Within ML-r2SCAN+U, CrMn4SiO9 (Cc) (remark: without LO-TO splitting) is found to have a top zone-centre optical mode of 892 cm^-1.

Within ML-r²SCAN, a-(GeO2)0.74(SiO2)0.26 (remark: a learned potential made the glass) is found to have a zero-frequency dielectric constant of 5.1.

Within ML-PBEsol, Ir2Mn5 (C2/m) is found to have a bulk resistivity at room temperature of 56 μΩ-cm.

AgLa3In2Te3 (P3m1) was studied in ML-r2SCAN+rVV10, where its shear modulus equals 25 GPa.

Within ML-r²SCAN, a neutral missing oxygen atom in GaCa2SbO6 (I4/m) (under oxygen-rich conditions) is found to have a defect formation energy of 4.2 eV.

Within ML-r²SCAN, Cr43Co36B21 metallic glass (remark: a learned potential made the glass) is found to have a density (d) of 7.3 g/cm³.

a-(SiO2)0.52(ZrO2)0.48 was studied in ML-r2SCAN+rVV10 (remark: a learned potential made the glass), where its Young's modulus E equals 86 GPa.

Within ML-r2SCAN+rVV10, a-Ge60Si10S30 (at.%) (remark: a learned potential made the glass) is found to have a Young's modulus E of 60 GPa.

alpha-PrB3O6 was studied in ML-r2SCAN, averaged at 300 K, over all directions, where its mean hole effective mass mh* equals 2.4 m₀.

amorphous Cr48N46Al6 oxide was studied in ML-r2SCAN+rVV10 (remark: a learned potential made the glass), where its density (d) equals 3.7 g/cm³.

a-(SnO2)0.515(La2O3)0.198(WO3)0.287 was studied in ML-r²SCAN (remark: a learned potential made the glass), where its zero-frequency dielectric constant equals 17.

Within ML-r2SCAN with HSE06's shift, a-Si0.56Hf0.44O1.24N0.507 (remark: a learned potential made the glass; this method failed a lab check) is found to have an estimated Tauc bandgap Eg of 4.4 eV.